# Output of a DFT surrogate for possibly hypothetical materials

Q: What does ML-r²SCAN with HSE06's shift give for amorphous La88Y12 oxide (remark: a learned potential made the glass; this method failed a lab check)?
A: The estimated optical band gap (Tauc) is 4.89 eV.

Q: What does ML-r²SCAN+rVV10 give for amorphous Y87Ti7Si6 oxide (remark: a learned potential made the glass)?
A: The E_form is -3.76 eV atom⁻¹.

Q: What does ML-PBEsol give for the (111) surface of cubic Mg4Pd5Pb4 (space group #215)?
A: The surface energy σ is 0.90 J m⁻².

Q: What does ML-r²SCAN+rVV10 give for tetragonal Ag2CdSiSe4 (space group #121) (temperature: 300)?
A: The isotopically pure average lattice thermal conductivity at room temperature (r2SCAN, BTE) is 0.48 W/(m K).

Q: What does ML-r2SCAN give for the amorphous SiO2/HfO2 interface modified by an oxide layer of 50 at.% Ba and 50 at.% Zr on a cation basis (remark: a learned potential made the glass; this method failed a lab check; the HfO2 is largely crystalline)?
A: The Vth shift is -0.860 V.

Q: What does ML-HSE06+SOC give for In0.5625Ga0.4375As/In0.8125Al0.1875As0.6875Sb0.3125 on InP(001) (remark: this method failed a lab check)?
A: The VBO (In0.5625Ga0.4375As relative to In0.8125Al0.1875As0.6875Sb0.3125) is -0.41 eV.

Q: What does ML-r²SCAN with HSE06 band edges give for Cr on Si's site in SiP2O7 (space group P63/m) (remark: further charges may be stable)?
A: The (0/-) CTL above the VBM is 3.19 eV.

Task: estimate the ML-r2SCAN result for non-crystalline Sr0.59Zr0.41O1.41 (remark: a learned potential made the glass).
Answer: DC dielectric constant 16.0

Task: estimate the ML-r2SCAN result for CsZr2(PO4)3 (space group R-3c).
Answer: shear modulus 52 GPa

Task: estimate the ML-r2SCAN result for tetragonal SrMg7GaSi2Ru2 (space group #139).
Answer: resistivity ρ at 300 K 31.8 uOhm cm

Q: What does ML-r²SCAN+rVV10 give for amorphous Si52Pt48 at 2.382 g/cm³ (remark: a learned potential made the glass)?
A: The elastic modulus is 123 GPa.

Task: estimate the ML-r2SCAN result for NbAl3 on top of BeTe (001).
Answer: interface energy 1.31 J m⁻²

Task: estimate the ML-r²SCAN with HSE06 band edges result for Nb4N5 on top of Si (001) (remark: this method failed a lab check).
Answer: n-type Schottky barrier 0.59 eV

Q: What does ML-HSE06 give for La_S in monoclinic BaPd2S4 (space group #11) (remark: further charges may be stable)?
A: The (+/0) CTL above the VBM is 0.89 eV.

Task: estimate the ML-r2SCAN result for the (0001) surface of rhombohedral Ti4C3As2 (space group #166).
Answer: surface energy σ 0.13 J m⁻²

Task: estimate the ML-r²SCAN+rVV10 result for Pd (001) bonded to wurtzite-type GaN (10−10) (remark: this method failed a lab check).
Answer: work of interfacial separation per unit area 2.45 J m⁻²

Task: estimate the ML-r²SCANh result for trigonal Sr3MgTa2O9 (space group #164) (remark: without LO-TO splitting).
Answer: maximum zone-center phonon frequency (no LO-TO splitting) 888 1/cm

Task: estimate the ML-r2SCAN result for BaCu2In9 (space group I41/amd).
Answer: K0 50.5 GPa

Task: estimate the ML-r2SCAN result for orthorhombic Hf4AlS3 (space group #65).
Answer: plasma frequency 3.96 eV

Task: estimate the ML-r²SCAN+rVV10 result for non-crystalline Ta0.79Ti0.17Al0.04Ox (remark: a learned potential made the glass).
Answer: dens. 6.91 g/cm^3

Q: What does ML-r2SCAN give for tetragonal Ta8Ni (space group #139)?
A: The shear modulus is 65 GPa.

Task: estimate the ML-HSE06+SOC result for the GaN/In0.1875Al0.5Ga0.3125N heterojunction on ZnO(0001) (remark: this method failed a lab check).
Answer: CBO (In0.1875Al0.5Ga0.3125N relative to GaN) 0.08 eV

Task: estimate the ML-r²SCAN+rVV10 with HSE06 band edges result for Zr (0001) [P63/mmc] on a Ga2AsP (100) [P-4m2] [zincblende (110)] substrate (remark: this method failed a lab check).
Answer: n-type Schottky barrier 0.86 eV

Q: What does ML-r2SCAN give for the (310) surface of cubic Y12MgFe6 (space group #204)?
A: The surface energy σ is 1.11 J m⁻².